Estimated by a model fitted to DFT

| Crystal | Space group | Case | Theory | Result |
|---|---|---|---|---|
| 2H-WSe2 | P63/mmc | Hf on W's site next to Ta on W's site | surrogate HSE | binding energy for neutral pair from neutral constituents (energy cost of separating the pair) 0.13 eV |
| m-zirconium dioxide | - | Nb_Zr-Crᵢ pair | ML-estimated HSE | binding energy for Nb_Zr[+] + Crᵢ[+] → (Nb_Zr–Crᵢ)[2+] (energy cost of separating the pair) -0.01 eV |